Within ML-r2SCAN+rVV10, KCa2Bi6F36 in P-1 is found to have an electron density-of-states effective mass of 5 m₀.
ClH15O7Se13 in P1, no. 1 was studied in ML-r2SCAN+rVV10, where its electron density-of-states effective mass equals 5 m₀.
MoO6SiZn2 in I4cm, no. 108 was studied in ML-r2SCAN+U, where its electron density-of-states effective mass equals 6 m₀.
Rb4SrPu3O12 in P-42c was studied in ML-DFT-r2SCAN, where its electron density-of-states effective mass equals 5 m₀.
Sr2CdTiS5 in Cmc21 was studied in ML-DFT-r2SCAN, where its electron density-of-states effective mass equals 2.6 m₀.
CuLa16Ni7O32 in P-1, no. 2 was studied in ML-DFT-r2SCAN, where its electron density-of-states effective mass equals 5 m₀.
Within ML-r2SCAN+rVV10, AlBiCl6 in P21/c, no. 14 is found to have an electron density-of-states effective mass of 5 m₀.
Within ML-r2SCAN+rVV10, As3Sr4 in Pbam, no. 55 is found to have an electron density-of-states effective mass of 1.1 m₀.
Within ML-r2SCAN+rVV10, ordered Cs1.5K1.5GaSe1.5S1.5 in P21/c, no. 14 is found to have an electron density-of-states effective mass of 0.4 m₀.
Within ML-r2SCAN+rVV10, Cl6LiTaTl in P-31c, no. 163 is found to have an electron density-of-states effective mass of 6 m₀.
Within ML-r2SCAN+U, Ca2CoCu4As5O17 in P3c1 is found to have an electron density-of-states effective mass of 3 m₀.
Within ML-r2SCAN+U, O7P2W in Pa-3, no. 205 is found to have an electron density-of-states effective mass of 3 m₀.
Within ML-DFT-r2SCAN, AlF5Na2 in Cmcm, no. 63 is found to have an electron density-of-states effective mass of 0.6 m₀.
Within ML-r2SCAN+U+rVV10, TlCr2SbH12F in Cc is found to have an electron density-of-states effective mass of 5 m₀.
Within ML-DFT-r2SCAN, (H3O)AgSO4 in Pna21 is found to have an electron density-of-states effective mass of 0.6 m₀.
Bi4SnS7 in P-3m1 was studied in ML-r2SCAN+rVV10, where its electron density-of-states effective mass equals 0.4 m₀.
Within ML-r2SCAN+U, F6FeMnNi in P42/mnm, no. 136 is found to have an electron density-of-states effective mass of 10 m₀.
Within ML-DFT-r2SCAN, KO6PuS in P-1, no. 2 is found to have an electron density-of-states effective mass of 13 m₀.
Within ML-r2SCAN+rVV10, LaLiTe2 in Pmmn, no. 59 is found to have an electron density-of-states effective mass of 0.6 m₀.
Ga2O6Sr3 in C2/c, no. 15 was studied in ML-DFT-r2SCAN, where its electron density-of-states effective mass equals 0.4 m₀.
Within ML-DFT-r2SCAN, MgI2·8H2O in Cmce, no. 64 is found to have an electron density-of-states effective mass of 0.4 m₀.
Within ML-DFT-r2SCAN, paraelectric Bi2Nb2O9Pb is found to have an electron density-of-states effective mass of 1.1 m₀.
Mg2Na2O3 in C2, no. 5 was studied in ML-DFT-r2SCAN, where its electron density-of-states effective mass equals 0.4 m₀.
Co2NiO6 in Cmce, no. 64 was studied in ML-r2SCAN+U+rVV10, where its electron density-of-states effective mass equals 4 m₀.
SrLiSc3Nb6O15 in P21/c was studied in ML-DFT-r2SCAN, where its electron density-of-states effective mass equals 6 m₀.
Within ML-DFT-r2SCAN, CaGaH6Rb in Imma, no. 74 is found to have an electron density-of-states effective mass of 0.6 m₀.
FrZnAs in P63/mmc was studied in ML-r2SCAN+rVV10, where its electron density-of-states effective mass equals 0.09 m₀.
Within ML-DFT-r2SCAN, BLuMgO4 in Pnma, no. 62 is found to have an electron density-of-states effective mass of 0.5 m₀.
F5Rb2Zn in P4/mmm, no. 123 was studied in ML-DFT-r2SCAN, where its electron density-of-states effective mass equals 12 m₀.
Cu2PtBr8 in C2/m was studied in ML-r2SCAN+rVV10, where its electron density-of-states effective mass equals 6 m₀.
ordered Ba0.75Sr0.25FeSi2O6 in P63/mcm, no. 193 was studied in ML-r2SCAN+U, where its electron density-of-states effective mass equals 4 m₀.
Within ML-DFT-r2SCAN, Li2Mn5Tl2Fe2S12 in P2 is found to have an electron density-of-states effective mass of 5 m₀.